Neural-network predictions for materials that may not exist:

compound  space group  system  method  remark  result
RhF3  Pm-3m  (100) surface, from the bulk band edges  ML-HSE06  -  ionisation energy 9.30 eV
Ti2Ir2Cu  Immm  -  ML-r2SCAN  -  predicted energy band gap 0.00 eV
cubic Mo$_3$Sb  No. 223  Mo/Sb site exchange, charge: 0  ML-r2SCAN  -  energy cost of swapping two nearby atoms 2.34 eV
Sc3CuAg2  P4/mmm  (111) surface  ML-r2SCAN  -  ΔE_CH$_3$* (r2SCAN) -0.14 eV
orthorhombic Sn$_2$NiMnZr$_2$S$_6$  No. 63  -  ML-PBEsol  -  shear modulus of elasticity 36.3 GPa
Ta$_{74}$B$_{16}$Zr$_{10}$ amorphous alloy  -  -  ML-r2SCAN  a learned potential made the glass  density ρ 14.26 g/cm³
bcc Nb (110) deposited on tetragonal CdZnTe$_2$ (100) [zincblende (110)]  -  -  ML-r2SCAN+rVV10 with HSE06 band edges  this method failed a lab check  Φ$_{Bn}$ 0.23 eV
monoclinic MnSn$_2$NiO$_4$  No. 8  -  ML-r2SCAN+U  without LO-TO splitting  highest Γ-point phonon frequency 574 1/cm
Li5Y2Si2  P-3m1  (0001) surface  ML-RPBE  -  ΔE_H (RPBE) -0.35 eV
tetragonal ordered Cd$_{0.8}$Mg$_{0.2}$Se$_{0.2}$S$_{0.8}$  No. 87  -  ML-r2SCAN+rVV10  -  static dielectric constant 16.0
amorphous Ga13Ge10Se77  -  -  ML-r2SCAN with HSE06's shift  a learned potential made the glass; this method failed a lab check  predicted Tauc band gap 1.49 eV
Ta2B2As  R-3m  (10-14) surface  ML-LDA  -  γ$_{surf}$ 1.78 J m-2